Estimates for ideal, clean interfaces

Task: estimate the surrogate r2SCAN+rVV10 result for body-centered cubic Nb(110) on hexagonal Tc(10-10).
Answer: work of separation 5.2 J/m²

Q: What does surrogate r2SCAN+rVV10 give for orthorhombic YAlO3(100) on cubic In2O3(110)?
A: The work of separation is 2 J/m².

Q: What does surrogate r2SCAN+rVV10 give for bct In(001) on tetragonal SrHCl(001) (remark: this method failed a lab check: work of separation)?
A: The work of separation is 0.2 J/m².

Task: estimate the surrogate r2SCAN+rVV10 result for rhombohedral MoB2(10-14) on L12 ThRh3(111).
Answer: work of separation 3.8 J/m²

Q: What does surrogate r2SCAN+rVV10 give for hexagonal Zn(0001) on corundum-type Cr2O3(01-12) (remark: this method failed a lab check: work of separation)?
A: The work of separation is 1.1 J/m².

Q: What does surrogate r2SCAN+rVV10 give for Cmc21 WP2(021) on Pnma GeSe(100) (remark: this method failed a lab check: work of separation)?
A: The work of separation is 0.5 J/m².

Q: What does surrogate r2SCAN+rVV10 give for Pa-3 MgTe2(100) on C2/c LaNbO4(110)?
A: The work of separation is 0.4 J/m².

Q: What does surrogate r2SCAN+rVV10 give for cubic Ba3SnO(110) on body-centered cubic Nb(100)?
A: The work of separation is 1.3 J/m².